Machine-learning estimates, not calculations

HfZrO4 (space group Pc), Ca occupying one Hf site directly beside F at a site normally held by O, an ordered alloy
functional: surrogate HSE06
binding energy (positive if they attract) (between neutral defects): 4.53 eV

polar orthorhombic HfO2, nearest-neighbour pair of a single Re atom replacing Hf and one Si atom in place of a host O atom
functional: surrogate HSE06
binding energy when E_F lies at mid-gap: 1.83 eV

zincite (ZnO), extra, interstitial Li atom paired with interstitial Li
functional: ML-estimated HSE06
binding energy of the +2 complex: -0.32 eV

alpha-Ge, Be on Ge's site next to interstitial F
functional: ML-estimated HSE06
binding energy (Fermi level at mid-gap): 0.74 eV

monoclinic ZrO2 (space group P21/c), 1NN complex of Ni substituting for Zr with Ca occupying one Zr site
functional: ML-predicted HSE06
binding energy, neutral complex from neutral partners: 0.99 eV

monoclinic Ga2O3, Fe on Ga's site next to Ti on Ga's site
functional: estimated HSE06
binding energy (positive if they attract) (between neutral defects): 0.29 eV

α-quartz SiO2, single As atom replacing Si and interstitial K on neighbouring sites
functional: ML-HSE06
fixed-charge binding energy (q = +1): 0.41 eV

HfSiO4 (space group I41/amd), P occupying one Si site and the Sr_Hf substitutional defect on neighbouring sites
functional: surrogate HSE06
complex binding energy with E_F at the conduction band's bottom: -2.06 eV

hexagonal La2O3, one Ta atom in place of a host La atom next to S substituting for O
functional: surrogate HSE06
binding energy, neutral complex from neutral partners: 0.93 eV

wurtzite GaN (space group P63mc), extra F atom between lattice sites next to Mn at an interstitial site
functional: surrogate HSE06
binding energy of the neutral pair: 2.67 eV

zinc-blende SiGe (space group F-43m), N on Si's site next to interstitial N, an ordered alloy
functional: ML-HSE06
binding energy associated with N_Si(0) + N_i(0) → N_Si–N_i(0): 1.67 eV

diamond cubic Si (space group Fd-3m), nearest-neighbour pair of Cu at an interstitial site and interstitial Na
functional: ML-predicted HSE06
binding energy for all-neutral constituents: 0.37 eV

4H-SiC (space group P63mc), Sc at a C site paired with a Ti atom occupying a Si site
functional: ML-predicted HSE06
binding energy of the complex formed via Sc_C(+2) + Ti_Si(0) → Sc_C–Ti_Si(+2): 0.93 eV

zinc-blende AlAs, nearest-neighbor pair of tungsten in place of one aluminum atom and carbon replacing an aluminum atom
functional: estimated HSE06
charge-conserving binding energy for C_Al(-1) + W_Al(0) → C_Al–W_Al(-1): 0.68 eV

bixbyite In2O3, nearest-neighbor pair of a Te_O substitution and calcium replacing an indium atom
functional: ML-HSE06
equilibrium binding energy at the conduction band's bottom: 0.22 eV

2H-WS2 (space group P63/mmc), Mg_W-Na_W pair
functional: ML-estimated HSE06
binding energy (positive if they attract) (Fermi level at the valence band's top): 1.95 eV

zinc-blende GaP (space group F-43m), Al on Ga's site next to O on P's site
functional: ML-estimated HSE06
equilibrium binding energy at mid-gap: 0.41 eV

fluorite CaF2, nearest-neighbor pair of Ga on the Ca site and a Cd atom occupying a Ca site
functional: estimated HSE06
complex binding energy for total charge +2: 0.01 eV

2H-AlN, one Co atom in an interstitial position paired with an interstitial Li atom at nearest-neighbour distance
functional: ML-predicted HSE06
binding energy (positive if they attract) (Fermi level at the valence band's top): -1.09 eV

alpha-Al2O3, C_O-V_Al pair
functional: estimated HSE06
binding energy of the complex formed via C_O(-2) + v_Al(-3) → C_O–v_Al(-5): -1.54 eV

cubic diamond (C), N interstitial with H at an interstitial site as its nearest neighbour
functional: surrogate HSE06
energy gain upon H_i(+1) + N_i(0) → H_i–N_i(+1): 2.8 eV

zinc-blende ZnSe, Fe interstitial as a nearest neighbour of Ca occupying one Zn site
functional: ML-predicted HSE06
stabilization energy of the pair in Ca_Zn(0) + Fe_i(0) → Ca_Zn–Fe_i(0): 0.15 eV

zinc-blende InP, Be on In's site next to Hf on In's site
functional: ML-predicted HSE06
binding energy (positive if they attract) (Fermi level at the conduction band's bottom): 0.29 eV

ZB GaAs, Mo substituting for Ga paired with Cd at a site normally held by Ga at nearest-neighbour distance
functional: estimated HSE06
binding energy (positive if they attract) (Cd_Ga(-1) + Mo_Ga(0) → Cd_Ga–Mo_Ga(-1)): 0.09 eV